Output of a DFT surrogate for real and hypothetical materials (not first-principles results).

## Mg4Sc4Ni3Pd3Au2 (Pmmm)
ML-r2SCAN meta-GGA results
Q_LSP (−ε′/ε″) at 633 nm: 0.41

## amorphous Ti63Bi28La9 oxide
ML-r2SCAN+rVV10 results
remark: a learned potential made the glass
bond length averaged over all bonds: 2.125 angstrom

## BaHCl(001) (P4/nmm) on an AgInS₂(110) (I4̄2d) substrate
ML-r2SCAN+rVV10 results
shortest interatomic distance across the interface: 2.62 angstrom

## monoclinic Cs₂H₆C₆N₄O₇ (P2₁/c, no. 14)
ML-r2SCAN+rVV10 results
predicted V(dE_g/dV): 0.48 eV